Estimated by a model fitted to DFT

Within ML-estimated r²SCAN+rVV10, the orthorhombic iridium monosilicide (010)/hexagonal Ba4Ta2O9(0001) interface (remark: this method failed a lab check: work of separation) is found to have a work of separation of 0.61 J/m².
Pm-3m LaZn(110) on R-3m CsICl2(10-11) was studied in ML-estimated r²SCAN+rVV10 (remark: this method failed a lab check: work of separation), where its work of separation equals 2.27 J/m².
the fcc copper(111)/cubic tin telluride (110) interface was studied in ML-estimated r²SCAN+rVV10 (remark: this method failed a lab check: work of separation), where its work of separation equals 1.41 J/m².
Fm-3m SrSe(100) on Ibam SiS2(010) was studied in ML-estimated r²SCAN+rVV10, where its work of separation equals 0.2 J/m².
Within ML-estimated r²SCAN+rVV10, P6/mmm MgB2(0001) on Fm-3m YH2(111) is found to have a work of separation of 3.2 J/m².
the cubic barium oxide (100)/cubic sodium fluoride (100) interface was studied in ML-estimated r²SCAN+rVV10, where its work of separation equals 0.35 J/m².
Within ML-estimated r²SCAN+rVV10, I41/a CaWO4(001) on I-42m Zr3GeO8(001) is found to have a work of separation of 2.2 J/m².
the hexagonal tungsten carbide (10-10)/cubic ScPdSb(100) interface was studied in ML-estimated r²SCAN+rVV10 (remark: this method failed a lab check: work of separation), where its work of separation equals 2.53 J/m².
Pd(111) on YF3(010) (β-YF3 structure) was studied in ML-estimated r²SCAN+rVV10 (remark: this method failed a lab check: a work of adhesion's change between two substrates), where its work of separation equals 0.52 J/m².
I-42d CuAlS2(110) on Pnma CaTiO3(001) was studied in ML-estimated r²SCAN+rVV10, where its work of separation equals 1.32 J/m².
Within ML-estimated r²SCAN+rVV10, the cubic iridium(111)/cubic ruthenium monosilicide (100) interface (remark: this method failed a lab check: work of separation) is found to have a work of separation of 4.46 J/m².
F-43m GaSb(100) on Fm-3m LiI(100) was studied in ML-estimated r²SCAN+rVV10, where its work of separation equals 0.42 J/m².